## tetragonal lanthanum iron palladium nitride La2FePdN [P4/mmm]
ML-r2SCAN results
B0: 98 GPa

## Sr0.5Pb0.5TiO3/PbHfO3, strained to CaZr0.5Hf0.5O3 (001)
an ML model of a dielectric-dependent hybrid+SOC results
remark: this method failed a lab check
Ec(PbHfO3) - Ec(Sr0.5Pb0.5TiO3): 0.56 eV